Estimated by a model fitted to DFT

## ZnSe, +1 state of P atom at an interstitial site, zinc-blende
ML-r2SCAN results
hopping barrier for long-range diffusion: 0.72 eV

## ceria (CeO2) (space group Fm-3m), Ge_Ce-Zn_Ce pair
ML-estimated HSE06 results
remark: shallow levels aren't counted
position of the -2/-4 level above the VBM: 3.26 eV

## monoclinic Ga2O3, one Al atom in place of a host Ga atom paired with one Cr atom in an interstitial position at nearest-neighbour distance
estimated HSE06 results
binding energy for E_F pinned at the conduction band's bottom: 0.02 eV

## fluorite CaF2, As on F's site next to a vacancy of Ca
ML-predicted HSE06 results
remark: shallow levels aren't counted
+3/+2 charge-state transition energy above the VBM: 2.02 eV

## alpha-Al2O3 (space group R-3c), Ge on Al's site next to interstitial Fe
ML-predicted HSE06 results
binding energy (positive if they attract) (Fermi level at the conduction band's bottom): 1.2 eV

## rock-salt MgO, F on O's site next to a vacancy of Mg
ML-estimated HSE06 results
equilibrium binding energy at the valence band's top: 0.25 eV

## hexagonal GaN, La at a Ga site paired with interstitial F
ML-HSE06 results
remark: shallow levels aren't counted
energy of the 0/-1 transition above the valence band top: 0.8 eV

## ZrO2 (space group P42/nmc), interstitial W atoms, q = +6, tetragonal
surrogate r2SCAN results
rate-limiting migration barrier: 2.92 eV